formula, space group, system, method, remark, result
"Ti3Lu on top of amorphous HfO2, with 2 O/nm² at the interface", -, -, ML-r²SCAN, a learned potential made the glass; this method failed a lab check, effective work function (EWF) 3.43 eV
FeSe2 (010) [Pnnm]/CaO (100) [Fm-3m] junction, -, -, ML-r2SCAN+rVV10 with HSE06 band edges, -, valence band step from the substrate to the film 0.19 eV
IGTO glass (In:Sn:Ga = 58:28:14), -, -, ML-r2SCAN+rVV10, a learned potential made the glass, formation energy E_f -1.80 eV atom⁻¹
orthorhombic In10Cu12Ag8Ir25, Fmmm, (111) surface plane, ML-r²SCAN, -, specific surface energy 1.58 J/m^2
orthorhombic Ce7Ni2O16, Fddd, -, ML-r2SCAN+U, -, B0 173 GPa
monoclinic BaRaPd2F8, Pm, -, ML-r²SCAN, -, effective mass of electrons 6.9 mₑ
tetragonal Ba2AuO4, P4/mmm, -, ML-r²SCAN, -, shear elastic modulus 33.2 GPa
tetragonal Cd2MgBeS4, I-4, (211) surface plane, ML-r2SCAN+rVV10, -, specific surface energy 0.82 J/m^2
Mg3Al2CdIn2, R3m, -, ML-r²SCAN, -, predicted Eg 0.00 eV
rhombohedral RbInSe2 (rubidium indium diselenide), R-3m, -, ML-r²SCAN, -, ion-clamped dielectric constant (r²SCAN) 5.97
tetragonal AuPbSe2, I-42d, (110) surface plane, ML-r²SCAN, -, specific surface energy 0.18 J/m^2
Sn in Ru at 500 K, -, -, ML-r²SCAN, -, Gibbs free energy of grain boundary segregation -0.70 eV